Machine-learning estimates, not calculations

Crystal, Symmetry, Case, Theory, Remark, Result
sapphire (aluminum oxide), -, defect pair of a substitutional W impurity at the Al site and vanadium at an interstitial site, ML-estimated HSE06 hybrid DFT, shallow levels aren't counted, transition level above valence band (-1/-2) 7.09 eV
monoclinic ZrO2, P21/c, nearest-neighbour pair of Ba on the Zr sublattice and one Fe atom in place of a host Zr atom, estimated HSE06, shallow levels aren't counted, (-1/-2) level measured from the valence band maximum 2.04 eV
cubic BN, -, V_B vacancy paired with a Ni_i interstitial, estimated HSE06, shallow levels aren't counted, -2/-3 charge-state transition energy above the VBM 5.71 eV
4H-SiC, P63mc, Cl_i-Li_i pair, surrogate HSE06, shallow levels aren't counted, ε(+2/0) above the valence band maximum 1.9 eV
zinc-blende GaAs, -, Mo on Ga's site next to interstitial Mn, ML-estimated HSE06, shallow levels aren't counted, transition level above valence band (+1/0) 0.69 eV
HfZrO4, Pc, "substitutional Mg on the Zr site with Ti occupying one Hf site as its nearest neighbour, an ordered alloy", estimated HSE06, shallow levels aren't counted, -3/-4 level relative to the VBM 5.41 eV
fluorite CaF2, -, C_F substitutional defect and one C atom in place of a host F atom on neighbouring sites, estimated HSE06, shallow levels aren't counted, transition level for 0/-1 relative to the VBM 6.39 eV
wurtzite AlN, P63mc, As_N-Sc_Al complex, ML-estimated HSE06, shallow levels aren't counted, E(+4/+3) − E_VBM 0.08 eV
α-quartz SiO2, -, Ga at a site normally held by O with K substituting for Si as its nearest neighbour, ML-estimated HSE06, shallow levels aren't counted, ε(0/-1) referenced to the valence band edge 3.82 eV
monoclinic HfO2, -, 1NN complex of Hf at an interstitial site with one H atom in an interstitial position, ML-predicted HSE06, shallow levels aren't counted, position of the 0/-1 level above the VBM 5.13 eV
Ga1 N1, -, complex of interstitial vanadium and interstitial C, ML-HSE06, shallow levels aren't counted, (2+/1+) double donor level above the valence band 1.8 eV
β-Si3N4, -, K on the Si sublattice paired with a single S atom replacing N at nearest-neighbour distance, ML-estimated HSE06, shallow levels aren't counted, transition level above valence band (0/-1) 2.14 eV